Neural-network predictions (not simulated directly).

MgV2O2I8 [P21/c] by ML-r2SCAN+rVV10 and r2SCAN → Fröhlich coupling constant α for holes 1.6
Ba2InSbS5 [Cmc21] by ML-r2SCAN+rVV10 and r2SCAN → Fröhlich coupling constant α for holes 2.5
AlSbSe [Pm] by ML-r2SCAN+rVV10 and r2SCAN → Fröhlich coupling constant α for holes 0.5
Zn2Sr2O2TeS [No. 156] by ML-DFT (r2SCAN) → Fröhlich coupling constant α for holes 2.0
ordered CdGeAs0.5P1.5 [No. 5] by ML-r2SCAN+rVV10 and r2SCAN → Fröhlich coupling constant α for holes 0.15
CaGe4O9 [No. 150] by ML-DFT (r2SCAN) → Fröhlich coupling constant α for holes 11
Hg6Ti2O7 [C2/m] by ML-DFT (r2SCAN) → Fröhlich coupling constant α for holes 1.4
ScBCO [P63mc] by ML-DFT (r2SCAN) → Fröhlich coupling constant α for holes 0.7
InSc2Na3O6 [No. 12] by ML-DFT (r2SCAN) → Fröhlich coupling constant α for holes 5
InTeCl [P63mc] by ML-r2SCAN+rVV10 and r2SCAN → Fröhlich coupling constant α for holes 1.7
Mo2Nb2O11 [No. 44] by ML-DFT (r2SCAN) → Fröhlich coupling constant α for holes 4
Cu2ZnBa6O10 [No. 1] by ML-DFT (r2SCAN) → Fröhlich coupling constant α for holes 5